{"formula": "interface between Ga(010) and Al2O3(11−20) (corundum structure)", "xc": "ML-r2SCAN+rVV10 with HSE06 band edges", "electron barrier [eV]": 3.1}
{"formula": "interface between RuAl(110) and PbO(001) (litharge structure)", "xc": "ML-r2SCAN+rVV10 with HSE06 band edges", "electron barrier [eV]": 0.7}
{"formula": "interface between Ga(010) and PbO(001) (litharge structure)", "xc": "ML-r2SCAN+rVV10 with HSE06 band edges", "electron barrier [eV]": 1.1}
{"formula": "interface between Mg(0001) and LiNbO3(11−20) (lithium niobate structure)", "xc": "ML-r2SCAN+rVV10 with HSE06 band edges", "electron barrier [eV]": 0.5}
{"formula": "interface between Ga(010) and Sr-terminated SrHfO3(010) (orthorhombic perovskite structure)", "xc": "ML-r2SCAN+rVV10 with HSE06 band edges", "electron barrier [eV]": 2.0}
{"formula": "interface between Au(111) and YOF(0001) (rhombohedral oxyfluoride structure)", "xc": "ML-r2SCAN+rVV10 with HSE06 band edges", "electron barrier [eV]": 4.1}
{"formula": "interface between Au(001) and La2SiO5(−101) (X1 oxyorthosilicate structure)", "xc": "ML-r2SCAN+rVV10 with HSE06 band edges", "electron barrier [eV]": 3.5}
{"formula": "Ca(111) on CuAlO2(01−12) (delafossite structure)", "xc": "ML-r2SCAN+rVV10 with HSE06 band edges", "electron barrier [eV]": 1.2}
{"formula": "interface between Rh(001) and BaO(001) (rock salt structure)", "xc": "ML-r2SCAN+rVV10 with HSE06 band edges", "electron barrier [eV]": 1.4}
{"formula": "interface between Ir(001) and Sr-terminated SrHfO3(010) (orthorhombic perovskite structure)", "xc": "ML-r2SCAN+rVV10 with HSE06 band edges", "electron barrier [eV]": 2.6}
{"formula": "interface between Nb(110) and YF3(111) (β-YF3 structure)", "xc": "ML-r2SCAN+rVV10 with HSE06 band edges", "electron barrier [eV]": 3.4}
{"formula": "interface between Cu(001) and Si3N4(10−10) (α-silicon nitride structure)", "xc": "ML-r2SCAN+rVV10 with HSE06 band edges", "electron barrier [eV]": 4.0}
{"formula": "Pd(111) on SiC(110) (zinc blende structure)", "xc": "ML-r2SCAN+rVV10 with HSE06 band edges", "electron barrier [eV]": 0.9}
{"formula": "interface between Pb(111) and CdF2(110) (fluorite structure)", "xc": "ML-r2SCAN+rVV10 with HSE06 band edges", "electron barrier [eV]": 0.5}
{"formula": "Pb(111) on MgGa2O4(001) (spinel structure)", "xc": "ML-r2SCAN+rVV10 with HSE06 band edges", "electron barrier [eV]": 1.3}
{"formula": "interface between Sb(0001) and BaWO4(001) (scheelite structure)", "xc": "ML-r2SCAN+rVV10 with HSE06 band edges", "electron barrier [eV]": 2.6}
{"formula": "interface between Cd(0001) and ZnO(10−10) (wurtzite structure)", "xc": "ML-r2SCAN+rVV10 with HSE06 band edges", "electron barrier [eV]": 0.0}
{"formula": "interface between La(111) and ZrO2(100) (polar orthorhombic hafnia structure)", "xc": "ML-r2SCAN+rVV10 with HSE06 band edges", "electron barrier [eV]": 1.0}
{"formula": "interface between K(110) and MgF2(100) (rutile structure)", "xc": "ML-r2SCAN+rVV10 with HSE06 band edges", "electron barrier [eV]": 0.9}
{"formula": "interface between CuZn(110) and AlN(11−20) (wurtzite structure)", "xc": "ML-r2SCAN+rVV10 with HSE06 band edges", "electron barrier [eV]": 3.0}
{"formula": "interface between Sb(0001) and HfSiO4(100) (zircon structure)", "xc": "ML-r2SCAN+rVV10 with HSE06 band edges", "electron barrier [eV]": 2.7}
{"formula": "interface between Pt(001) and C(110) (diamond structure)", "xc": "ML-r2SCAN+rVV10 with HSE06 band edges", "electron barrier [eV]": 4.0}
{"formula": "Re(0001) on CaF2(111) (fluorite structure)", "xc": "ML-r2SCAN+rVV10 with HSE06 band edges", "electron barrier [eV]": 3.7}
{"formula": "interface between K(110) and MgTiO3(10−14) (ilmenite structure)", "xc": "ML-r2SCAN+rVV10 with HSE06 band edges", "electron barrier [eV]": 0.5}